Approximate values: calculated results with some random noise added.

At the approximate r2SCAN with HSE06 band edges level, the electron barrier for V₂C/β-Ga₂O₃(001) (remark: this method failed its lab check) is 0.1 eV.
In approximate HSE06 (Ansatz, unrelaxed), the segregation energy from the bulk associated with Se for Si in plane 1 (site 2, with 4 Ti and 3 Si as neighbours) at a contact of amorphous Ti0.50Si0.50 on Si, sample 14 is about -1.77 eV.
The transition level above valence band (0/-2) for the N_O–Va_Al pair in θ-Al₂O₃ (C2/m, #12) (remark: N_O–v_Al can rearrange into a lower defect), according to approximate HSE06, is 2.4 eV.
Checked the approximate HSE06 binding energy (positive if they attract) (between neutral defects) for Be on C's site next to Be on C's site in C (Fd-3m) and got 2.68 eV.
Modelling an interfacial As_Ge or As_Si defect in the Si₀.₇₅Ge₀.₂₅/Si(001) heterostructure (areal density 1.69 × 10¹⁴ cm⁻²) (remark: the alloy is an ordered stand-in) with approximate HSE06, one finds that the energy relative to the main interface site (in place of Si, in the second atomic layer of Si) is about -0.02 eV.
The upper bound on the migration barrier (within the (1 0 0) plane) obtained with approximate r²SCAN for diffusion of the F_O-Va_O complex in θ-Al₂O₃ (charge state +3) (remark: The guest and the vacancy have formal charges of one sign, so they may repel, and be kept together only by the definition) is about 2.08 eV.
Approximate PBE0 | the point defect Fᵢ in fluorite CaF₂ (remark: the host may rearrange around F_i(+1)) | transition level above valence band (+1/0) | about 1.02 eV
The entry for Lu on Hf's site next to Ta on Hf's site in monoclinic HfO2 (P21/c) records the approximate HSE06 transition level above valence band (-1/-2) as about 5.17 eV.
For a system consisting of Pm-3m LaPb3(100) on I4/mmm Ba2ZrO4(001) (remark: this method failed a lab check: work of separation), the approximate r2SCAN+rVV10 work of separation is about 0.4 J/m².
Within approximate HSE06, the transition level above valence band (+2/+1) for the P_C–Si_C pair in 4H-SiC comes to about 0.37 eV.
With approximate r²SCAN, the migration barrier (in all three dimensions) for interstitial Ni (Niᵢ) diffusion in diamond-cubic C (charge state 0) is 0.14 eV.
Our approximate r²SCAN estimate of the upper bound on the migration barrier (in all three dimensions) for Pt migration by the interstitial mechanism in ZrSiO4 (I41/amd, zircon-type, charge +2) is about 2.66 eV.
